Source of all values: a machine-learned model estimating the named method's output, not calculations or measurements. Some random noise has been added.

[ML-estimated r2SCAN] The relaxed separation work for Cu(111) in contact with Ni2Si(210) (Co2Si structure) across an interface containing 1.1e15 atoms/cm² of O (remark: not checked against measurements) is 0.92 J/m².
The ML-estimated HSE06 functional places the pair binding energy for a complex of the Bi-on-Ge substitution and the Sc_Ge substitutional defect at nearest-neighbour separation in SiGe, ordered as zinc blende (the real alloy is random) (remark: all defects neutral) at 1.0 eV.
The relaxed work of separation (cost per unit area of detaching the film, with the impurity on the more favourable face) that ML-estimated r2SCAN assigns to fluorite-type CaF2(111) coated with Pt(111), with 13.5 C atoms per square nanometre at the boundary (remark: not checked against measurements) is about 0.04 J/m².
Applied to a pair of adjacent defects in zinc-blende GaAs comprising interstitial Mn and a single C interstitial, ML-estimated HSE06 gives the binding energy (separated minus paired, all defects neutral) as 2.88 eV.
Within ML-estimated HSE06, the binding energy (energy released when two neutral defects form a neutral pair) for interstitial Hf next to the Se_O substitutional defect in α-quartz SiO2 comes to about 0.07 eV.
The ML-estimated r2SCAN functional places the segregation energy per dopant atom for one Bi atom in place of a host Si atom where Rh2Ge meets SiGe(001) (remark: an idealized interface) at -1.13 eV.
